Surrogate-model predictions

| Compound | Method | Work of separation per unit area [J/m2] |
|---|---|---|
| I41/amd WB(001) on P63/mmc Ti(10-11) | ML-estimated r2SCAN+rVV10 | 5.1 |